Estimates, from a fitted model

# ML-estimated band gap E_g [eV]; ML-estimated ε_0; ML-estimated Young's modulus E [GPa]
ErPSe4: 1.89 10.5 41.5
Gd₀.₉₈Dy₀.₀₂H₃: 2.56 17.7 115
Fe₂SiSe₂.₄S₁.₆: 0.98 11.4 66
Er₄Fe₆O₂₃Sr₈: 2.06 21.5 157
CuGe₂Na₂O₆: 3.16 7.1 71
Te0.98Se0.02: 0.35 41.4 41.7
Na1.96K0.04Te: 2.40 7.7 27.3
Mg₀.₇Sn₀.₃O: 3.23 13.4 138
Br₁₁Hg₂K₅Mn: 2.83 8.4 18.0
Br₃CLiN₂Sr₂: 4.59 8.7 37.4
As₂Cd₂Mg: 0.64 26.8 64
InS₃Yb: 1.74 15.7 66
Ba₀.₀₇Sr₁.₉₃ZnWO₆: 3.65 24.2 143
AlGaS₄Zn: 3.91 8.3 77
CsZnMnF5: 5.67 7.8 62
BrSe₂Sm: 1.49 11.6 41.7
Mn₀.₀₄Cu₀.₉₆AgO₂: 0.97 17.3 47.1
Co₅O₁₈Te₃Zn₄: 2.45 11.3 156
Zn2SnSiP4: 1.93 11.7 120
Li₂MnS₄Si: 3.36 7.7 52
CuGeKSe₃: 1.52 10.3 33.6
DyF₆Na₃ (space group P2₁/c): 9.66 7.0 61
Ca₀.₉Mg₀.₁F₂: 11.23 7.6 98
Zn2In2Se5: 1.98 12.2 50
Bi₂S₆Zn: 1.19 33.9 54
Ga₁₃O₃: 1.02 22.6 88
ordered Al₀.₅In₀.₅As: 1.56 12.3 86
Bi₂ClFeO₄: 1.86 26.2 77
Ca2ZnO2Cl2: 4.21 11.4 88
ErK₃O₁₂Se₃: 4.80 7.4 43.3
Ba2Ni(BO3)2: 3.86 9.8 102
CsH₃N₂OSi: 5.05 6.7 38.1